# Output of a DFT surrogate for materials that may not exist

formula & space group & system & method & work function [eV] \\
\hline
ZrV2 & P63/mmc & (0001) surface & ML-r2SCAN & 3.22 \\
RuTh2Ti3 & P6_3/mmc & (0001) face & ML-r2SCAN & 3.07 \\
Ge6Sr & R-3m & (10-14) face & ML-r2SCAN+rVV10 & 4.02 \\
Hf32O9N27 & P31m & (10-12) surface & ML-r2SCAN & 2.89 \\
B2Cr & Cmcm & (010) face & ML-r2SCAN & 4.34 \\
Rh2TiIn & C2/m & (010) surface & ML-r2SCAN & 4.40 \\
AlGeNd & P31m & (0001) face & ML-r2SCAN & 3.19 \\
CuPt4Sb3 & R-3m & (10-14) face & ML-r2SCAN+rVV10 & 4.74 \\
Cu3La & I4/mmm & (110) face & ML-r2SCAN & 3.06 \\
Ga3OSr6 & Cmc2_1 & (010) face & ML-r2SCAN & 2.50 \\
As4Mn5 & P-43m & (100) face & ML-r2SCAN & 4.71 \\
GaLiRh2 & P4/mmm & (112) face & ML-r2SCAN & 4.15 \\